Estimated by a model fitted to DFT

At the surrogate r²SCAN+rVV10 level, the tetragonal ZrO2(101)/monoclinic HgCdO2(100) interface shows a work of separation of 1.6 J/m2.
At the surrogate r²SCAN+rVV10 level, the fcc Rh(100)/fluorite-type NiSi2(111) interface shows a work of separation of 4.6 J/m2.
At the surrogate r²SCAN+rVV10 level, P63/mmc Ti(10-11) on R-3m Pt2Te3(0001) shows a work of separation of 2.2 J/m2.
According to surrogate r²SCAN+rVV10, Pnma HfSi(210) on Pnma Ni2Ge(100) has a work of separation of 2.9 J/m2.
At the surrogate r²SCAN+rVV10 level, the hexagonal Zr5Al3C(0001)/fcc Pd(110) interface shows a work of separation of 4.9 J/m2.
According to surrogate r²SCAN+rVV10, Fm-3m Pd(100) on P6/mmm YCu5(10-10) has a work of separation of 4.2 J/m2.
At the surrogate r²SCAN+rVV10 level, the cubic Fe(110)/tetragonal CuInS2(110) interface (remark: this method failed a lab check: work of separation) shows a work of separation of 1.9 J/m2.
At the surrogate r²SCAN+rVV10 level, the orthorhombic P(010)/cubic LaAlO3(110) interface shows a work of separation of 0.4 J/m2.
At the surrogate r²SCAN+rVV10 level, Fm-3m Al(100) on Fm-3m Fe3Si(111) shows a work of separation of 3.4 J/m2.
According to surrogate r²SCAN+rVV10, the tetragonal Ba2Nb5O9(001)/orthorhombic BaPd(111) interface has a work of separation of 1.7 J/m2.
At the surrogate r²SCAN+rVV10 level, the α-Al(111)/orthorhombic Ir3Si4(100) interface shows a work of separation of 2.5 J/m2.
At the surrogate r²SCAN+rVV10 level, the orthorhombic Sr2SnS4(100)/cubic SrF2(110) interface shows a work of separation of 0.6 J/m2.
At the surrogate r²SCAN+rVV10 level, R-3m Pt2Te3(0001) on F-43m BAs(111)B (remark: this method failed a lab check: work of separation) shows a work of separation of 0.4 J/m2.
At the surrogate r²SCAN+rVV10 level, the hexagonal Co(10-10)/orthorhombic CuSbS2(001) interface (remark: this method failed a lab check: work of separation) shows a work of separation of 2 J/m2.
According to surrogate r²SCAN+rVV10, the hexagonal VP(10-10)/orthorhombic YSi(010) interface has a work of separation of 2 J/m2.
According to surrogate r²SCAN+rVV10, I4/mcm Cr5B3(001) on Pm-3m Pd3Sn(100) has a work of separation of 4.8 J/m2.